Surrogate-model predictions

CdTe, Ta interstitial, q = +5, zinc-blende by ML-estimated r2SCAN => hopping barrier for long-range diffusion 1.65 eV
alpha-quartz SiO2 (P3221), vacancy left by a missing Si atom immediately neighbouring an interstitial K atom by ML-predicted HSE06 => binding energy (positive if they attract) (v_Si(0) + K_i(+1) → v_Si–K_i(+1)) 1.13 eV
4H-SiC, one Au atom in place of a host Si atom directly beside the O_i defect by ML-estimated HSE06 => binding energy (positive if they attract) (Au_Si(0) + O_i(+1) → Au_Si–O_i(+1)) 1.2 eV
bixbyite In2O3 (Ia-3), first-neighbour pair formed by the V_In defect and one Ga atom in place of a host In atom by estimated HSE06 => fixed-charge binding energy (q = +1) 0.46 eV
θ-Al2O3, nearest-neighbor pair of a Cr atom at an interstitial site and an Al vacancy by estimated HSE06 (remark: shallow levels aren't counted) => energy of the -1/-2 transition below the conduction band bottom 2.33 eV
polar orthorhombic HfO2, interstitial P atoms carrying total charge +3 by ML-r2SCAN => kinetic barrier to long-range diffusion 1.41 eV
La2O3, Re interstitial carrying total charge +1, hexagonal by ML-estimated r2SCAN => hopping barrier for long-range diffusion 1.57 eV
rutile SnO2 (P42/mnm), Br_O substitution next to Ca replacing a Sn atom by ML-HSE06 (remark: shallow levels aren't counted) => thermodynamic charge transition level (+1/-1) from the valence band 1.3 eV